| Crystal | Space group | Method | Heat of formation [eV per atom] |
|---|---|---|---|
| Mg$_{24}$C$_9$N$_4$ | P$\bar{3}$m1 | ML-r2SCAN | -0.12 |